These notes report only estimates from a machine-learned model of what the named methods would give, not calculations or measurements. Some random noise has been added.

Within the ML-r2SCAN approximation, the bulk-to-interface transfer energy (dopant energy at the best interface site minus that in the semiconductor) for one Te atom in place of a host Si atom where VN (rock salt) meets Si(111) (remark: an idealized interface) takes the value -1.2 eV.
When the 1NN complex of Bi at a site normally held by O with a vacancy left by a missing O atom in bixbyite Y2O3 is treated with ML-HSE06, the complex binding energy (sum of the two neutral formation energies minus that of the neutral pair) is 3.76 eV.
Question: For the Cu interstitial at the boundary between SiGe(001) and a film of TiSi (remark: an idealized interface), what is the segregation energy (energy change on moving the dopant from inside the semiconductor to its most stable interface site) in ML-r2SCAN? Answer: -1.9 eV.
Property: interfacial work of separation (both surfaces relaxed, impurity retained by the one that binds it more strongly); system: an interface holding 5.6e14 atoms/cm² of C between Sn(100) and tugarinovite-type MoO2(010) (remark: not checked against measurements); ML-r2SCAN value: 0.32 J/m².
Note on one N atom in place of a host Si atom adjacent to H at an interstitial site in SiGe, ordered as zinc blende (the real alloy is random): pair binding energy (neutral charge states, negative if unbound) with ML-HSE06 is 2.60 eV.
Note that the ML-HSE06 binding energy (cost of moving the two defects far apart, all species neutral) for Al occupying one Ge site as a nearest neighbour of the Au interstitial in SiGe, ordered as zinc blende (the real alloy is random) is 1.0 eV.
[ML-HSE06] The sequential binding energy (energy with which the preformed neutral cluster holds one further neutral interstitial) for a cluster of one Al substituted next to a vacancy in Si after capturing one Ag atom in an interstitial position is 3.79 eV.
Based on ML-r2SCAN+rVV10, the work of separation (relaxed separated slabs minus the joined interface, per unit area, with the impurity on its preferred side) for Sr(001) bonded to BaO-ended BaZrO3(001) (cubic perovskite structure) with a sheet density of 8.9e14 Cl atoms per cm² in between (remark: this method failed a lab check: a work of adhesion's change between two substrates) is estimated at 0.6 J/m².
Density functional theory with ML-HSE06 puts the binding energy (separated minus paired, all defects neutral) for the first-neighbour pair formed by the vanadium-on-Al substitution and F at an interstitial site in AlAs (F-43m) at about 2.0 eV.
